Crystal; Symmetry; Theory; Remark; Result
(In2O3)0.481(SnO2)0.311(HfO2)0.207 glass; -; ML-r²SCAN; a learned potential made the glass; static dielectric constant 16.5
In0.5625Al0.1875Ga0.25As/InAs heterostructure, pseudomorphic on In0.55Ga0.45As(001); -; ML-HSE06 + SOC; this method failed a lab check; VBM of In0.5625Al0.1875Ga0.25As relative to InAs -0.23 eV
Zn2Mg4La; P42/mnm; ML-r²SCAN; -; shear modulus μ 24.7 GPa
PuLiCsS3; P4/ncc; ML-r²SCAN; -; formation energy from the elements -1.73 eV per atom